These calculated values have been blurred a little, so none is exact

Crystal & Space group & Case & Method & Remark & Result \\
\hline
zinc-blende GaAs & F-43m, no. 216 & nearest-neighbor $\mathrm{Va_{Ga}}$–$\mathrm{N_{As}}$ pair & approximate HSE & v_Ga can rearrange into a lower defect & pair binding energy for E$_F$ at the CBM (positive = bound) 0.72 eV \\
3C-SiC & F-43m & B on C's site next to a vacancy of C & approximate HSE & - & pair binding energy for $\mathrm{B_{C}}$[-] + $\mathrm{Va_{C}}$[2+] -> ($\mathrm{B_{C}}$-$\mathrm{Va_{C}}$)[+] (positive = bound) 1.06 eV \\
diamond-cubic Ge & Fd-3m & Bi on Ge's site next to S on Ge's site & approximate HSE & a level of Bi_Ge–S_Ge(0) may be missing & pair binding energy for neutral defects (positive = bound) 1.44 eV \\
bixbyite In$_2$O$_3$ & Ia-3, no. 206 & nearest-neighbor $\mathrm{O_{i}}$–$\mathrm{H_{i}}$ pair & approximate HSE & - & pair binding energy for E$_F$ at midgap (positive = bound) 0.19 eV \\
monoclinic HfO$_2$ & - & nearest-neighbor $\mathrm{N_{i}}$–$\mathrm{Ti_{Hf}}$ pair & approximate HSE & Ti_Hf–N_i can rearrange into a lower defect; N_i can rearrange into a lower defect & pair binding energy for $\mathrm{Ti_{Hf}}$[0] + $\mathrm{N_{i}}$[2+] -> ($\mathrm{Ti_{Hf}}$-$\mathrm{N_{i}}$)[2+] (positive = bound) 0.15 eV \\
α-quartz SiO2 & P3221 & Mg on Si's site next to interstitial Cu & approximate HSE & Mg_Si–Cu_i can rearrange into a lower defect; the host may rearrange around Mg_Si(+1); a lower state of Mg_Si(+1) may be missing & pair binding energy for E$_F$ at the VBM (positive = bound) 0.76 eV \\
zircon-type HfSiO$_4$ & - & nearest-neighbor $\mathrm{Va_{Si}}$–$\mathrm{F_{O}}$ pair & approximate HSE & F_O–v_Si(+1) can rearrange into a lower defect; the host may rearrange around F_O–v_Si(+1); F_O–v_Si can rearrange into a lower defect; v_Si(0) can rearrange into a lower defect; v_Si can rearrange into a lower defect & pair binding energy for $\mathrm{F_{O}}$[+] + $\mathrm{Va_{Si}}$[0] -> ($\mathrm{F_{O}}$-$\mathrm{Va_{Si}}$)[+] (positive = bound) 2.09 eV \\
tungstenite (WS$_2$) & P6$_3$/mmc, no. 194 & nearest-neighbor $\mathrm{Cl_{S}}$–$\mathrm{Cl_{S}}$ pair & approximate HSE & Cl_S–Cl_S(+2) has its parts in two layers & pair binding energy for E$_F$ at the VBM (positive = bound) 0.08 eV \\
B1 MgO & - & nearest-neighbor $\mathrm{Va_{Mg}}$–$\mathrm{Al_{Mg}}$ pair & approximate HSE & - & pair binding energy for $\mathrm{Al_{Mg}}$[+] + $\mathrm{Va_{Mg}}$[0] -> ($\mathrm{Al_{Mg}}$-$\mathrm{Va_{Mg}}$)[+] (positive = bound) 0.14 eV \\
Hf1 O4 Zr1 & Pc, no. 7 & nearest-neighbor $\mathrm{Va_{O}}$–$\mathrm{Si_{Hf}}$ pair, alloy with ordered site occupancy & approximate HSE & - & pair binding energy for neutral defects (positive = bound) 0.77 eV \\
wurtzite GaN & P63mc & Li on Ga's site next to interstitial H & approximate HSE & - & pair binding energy for $\mathrm{Li_{Ga}}$[2-] + $\mathrm{H_{i}}$[+] -> ($\mathrm{Li_{Ga}}$-$\mathrm{H_{i}}$)[-] (positive = bound) 2.94 eV \\
rutile GeO$_2$ & P4$_2$/mnm, no. 136 & nearest-neighbor $\mathrm{Va_{Ge}}$–$\mathrm{Sb_{Ge}}$ pair & approximate HSE & v_Ge(-4) may not be converged; v_Ge can rearrange into a lower defect & pair binding energy for $\mathrm{Sb_{Ge}}$[+] + $\mathrm{Va_{Ge}}$[4-] -> ($\mathrm{Sb_{Ge}}$-$\mathrm{Va_{Ge}}$)[3-] (positive = bound) 1.74 eV \\